compound	symmetry	theory	ε$_2$ at 1 eV excluding the intraband (Drude) term
Pd$_5$Sn$_7$	I4mm	ML-r2SCAN	50.8
InRa$_2$Rh$_{15}$Sc$_3$Sr$_2$	Cmmm	ML-r²SCAN+rVV10	46.2
HfTiRh4Au2	P-4m2	ML-r2SCAN	37.8
Pt$_3$Sr$_2$YZn$_4$	P$\bar{4}$m2	ML-r2SCAN	31.9
AsNNb$_2$	R3m	ML-r2SCAN	33.6
HfCu2Zn	Fm-3m	ML-r2SCAN	32.0
Al$_3$Mo$_4$	I4/mmm	ML-r2SCAN	20.3
Hf6Mn2NF	Fm-3m	ML-r²SCAN+rVV10	26.4